Surrogate-model predictions

zinc(0001)/anti-rutile-type dititanium nitride (110) was studied in ML-r²SCAN+rVV10 (remark: this method has passed no lab check, and failed one on pairs that react), where its separation work equals 2.77 J m-2.
lead(111)/scheelite-type hafnium germanate (001) was studied in ML-r²SCAN+rVV10 (remark: this method failed a lab check: a work of adhesion's change between two substrates), where its separation work equals 0.47 J m-2.